Machine-learning estimates, not calculations

surrogate HSE06 run on monoclinic HfO2, single Zr atom replacing Hf with Cr at an interstitial site as its nearest neighbour (remark: shallow levels aren't counted) finished: -1/-2 thermodynamic level (from VBM) = 5.41 eV